Surrogate-model predictions

crystal & symmetry & case & functional & remark & result \\
\hline
4H-SiC & #186 & vacancy-assisted diffusion of substitutional K on C sites, singly positive & ML-r2SCAN meta-GGA & - & migration barrier 4.81 eV \\
zinc-blende AlAs & - & complex formed by an Ag-for-Al substitution and an interstitial K atom & ML-HSE06 hybrid DFT & - & association energy ((Ag$_{\mathrm{Al}}$-K$_{\mathrm{i}}$)$^{-}$ formed from Ag$_{\mathrm{Al}}^{2-}$ + K$_{\mathrm{i}}^{+}$, positive if bound) 1.01 eV \\
HfO$_2$ & #29 & complex formed by a vacancy on the Hf sublattice and an interstitial Li atom & ML-predicted HSE06 hybrid DFT & - & association energy ((V$_{\mathrm{Hf}}$-Li$_{\mathrm{i}}$)$^{0}$ formed from V$_{\mathrm{Hf}}^{-}$ + Li$_{\mathrm{i}}^{+}$, positive if bound) 2.03 eV \\
alpha-quartz SiO2 & P3221 & Ge on Si's site next to Y on Si's site & ML-HSE06 hybrid DFT & - & association energy ((Ge$_{\mathrm{Si}}$-Y$_{\mathrm{Si}}$)$^{-}$ formed from Ge$_{\mathrm{Si}}^{0}$ + Y$_{\mathrm{Si}}^{-}$, positive if bound) 0.01 eV \\
wurtzite GaN & - & complex formed by a Ge-for-Ga substitution and a Sr-for-Ga substitution & ML-HSE06 hybrid DFT & - & association energy (neutral pair from neutral constituents, positive if bound) 3.11 eV \\
α-Al$_2$O$_3$ & - & complex formed by a Li-for-Al substitution and a vacancy on the O sublattice & estimated HSE06 hybrid DFT & shallow levels aren't counted & double donor level (2+/+) above E$_v$ 0.57 eV \\
monoclinic ZrO2 & P21/c & Re on Zr's site next to interstitial K & surrogate HSE06 hybrid DFT & - & association energy ((Re$_{\mathrm{Zr}}$-K$_{\mathrm{i}}$)$^{-}$ formed from Re$_{\mathrm{Zr}}^{2-}$ + K$_{\mathrm{i}}^{+}$, positive if bound) 0.86 eV \\
rhombohedral LaAlO$_3$ & #167 & complex formed by an interstitial Cl atom and an interstitial Cl atom & ML-predicted HSE06 hybrid DFT & shallow levels aren't counted & donor level (+/0) above E$_v$ 2.19 eV \\
wurtzite ZnO & P63mc & vacancy of Zn next to interstitial Cu & ML-estimated HSE06 hybrid DFT & - & association energy ((V$_{\mathrm{Zn}}$-Cu$_{\mathrm{i}}$)$^{-}$ formed from V$_{\mathrm{Zn}}^{2-}$ + Cu$_{\mathrm{i}}^{+}$, positive if bound) 2.68 eV \\
w-AlN & - & complex formed by an As-for-Al substitution and a C-for-N substitution & estimated HSE06 hybrid DFT & shallow levels aren't counted & double donor level (2+/+) above E$_v$ 0.06 eV \\
SnO2 & P42/mnm & Ba migration by the vacancy mechanism, rutile, on Sn's site, paired with a vacancy of Sn, charge -6 & estimated r2SCAN meta-GGA & - & migration barrier 2.95 eV \\
HfZrO$_4$ & #7 & complex formed by a vacancy on the Zr sublattice and an interstitial Co atom, ordered arrangement of the alloy atoms & ML-HSE06 hybrid DFT & - & association energy (Fermi energy at the conduction band edge, positive if bound) 0.8 eV \\
WSe2 & P63/mmc & Sn migration by the interstitial mechanism, bulk 2H, charge +2 & ML-estimated r2SCAN meta-GGA & - & migration barrier 1.63 eV \\
c-Si & - & complex formed by Al at a substitutional site and Zn at a substitutional site & ML-HSE06 hybrid DFT & shallow levels aren't counted & acceptor level (0/-) below E$_c$ 0.86 eV \\
quartz-type GeO$_2$ & - & complex formed by a Fe-for-Ge substitution and a Ta-for-Ge substitution & ML-HSE06 hybrid DFT & shallow levels aren't counted & donor level (+/0) above E$_v$ 2.33 eV \\
molybdenite (MoS$_2$) & #194 & complex formed by an As-for-S substitution and a Ca-for-Mo substitution & surrogate HSE06 hybrid DFT & shallow levels aren't counted & acceptor level (0/-) below E$_c$ 0.96 eV \\
anatase TiO2 & I41/amd & Sn on Ti's site next to interstitial Cl & surrogate HSE06 hybrid DFT & - & association energy ((Sn$_{\mathrm{Ti}}$-Cl$_{\mathrm{i}}$)$^{+}$ formed from Sn$_{\mathrm{Ti}}^{0}$ + Cl$_{\mathrm{i}}^{+}$, positive if bound) 0.01 eV \\
MgO & #225 & complex formed by a Re-for-Mg substitution and an interstitial H atom & surrogate HSE06 hybrid DFT & - & association energy ((Re$_{\mathrm{Mg}}$-H$_{\mathrm{i}}$)$^{3+}$ formed from Re$_{\mathrm{Mg}}^{2+}$ + H$_{\mathrm{i}}^{+}$, positive if bound) -0.78 eV \\
cubic diamond (C) & - & complex formed by Re at a substitutional site and Si at a substitutional site & ML-HSE06 hybrid DFT & shallow levels aren't counted & double donor level (2+/+) above E$_v$ 2.18 eV \\
β-Ga$_2$O$_3$ & #12 & complex formed by a C-for-O substitution and an interstitial Cl atom & surrogate HSE06 hybrid DFT & shallow levels aren't counted & acceptor level (0/-) above E$_v$ 3.44 eV \\
diamond-cubic Ge & - & complex formed by Zn at a substitutional site and an interstitial Na atom & ML-predicted HSE06 hybrid DFT & - & association energy (neutral pair from neutral constituents, positive if bound) 1.46 eV \\